Output of a DFT surrogate for real and hypothetical materials (not first-principles results).

With ML-PBEsol, we obtain for tetragonal Ba3In4La (104) (#123) a work function of 2.97 eV.